crystal  method  interface dipole potential step ΔV [eV]
film of fcc Ag (100) on trigonal CaSb2O6 (10-11)  ML-r2SCAN+rVV10  -1.02
film of trigonal Ag2F (10-10) on hexagonal LiO (10-12)  ML-r2SCAN+rVV10  0.98
film of cubic TiN (100) on orthorhombic InS (100)  ML-r2SCAN+rVV10  -2.70
film of tetragonal NbAs (001) on rhombohedral Bi2GeTe4 (0001)  ML-r2SCAN+rVV10  -0.34
film of tetragonal Ba2SnO4 (001) on rhombohedral SnSb2Te4 (0001)  ML-r2SCAN+rVV10  -0.71
film of hexagonal InN (11-20) on rhombohedral CsGeI3 (11-20)  ML-r2SCAN+rVV10  -0.37
film of AlB2-type YbSi2 (11-21) on cubic GaSb (110)  ML-r2SCAN+rVV10  -0.35
I4/mcm Mo2B(001) on Fm-3m PbS(100)  ML-r2SCAN+rVV10  0.98
film of antifluorite Mg2Si (111) on SiC (110) (F-43m)  ML-r2SCAN+rVV10  -2.01
film of monoclinic BiO2 (100) on cubic MgSe2 (110)  ML-r2SCAN+rVV10  -0.92
film of rutile IrO2 (110) on cubic CeO2 (110)  ML-r2SCAN+rVV10  2.57
film of cubic ZnSe (110) on orthorhombic NiFe2O4 (100) [spinel (110)]  ML-r2SCAN+rVV10  -0.08